Estimated by a model fitted to DFT

Crystal, Method, Remark, Ideal work of separation (W_sep) [J/m2]
P63/m Nb3Se4(10-10)/Pbam Ca2SnO4(101) interface, ML-r2SCAN+rVV10, this method failed a lab check: work of separation, 1.6